CuPd(110) bonded to InTaO4(010) (wolframite type)
functional: ML-r²SCAN+rVV10 with HSE06 band edges
Schottky barrier height for electrons: 2.20 eV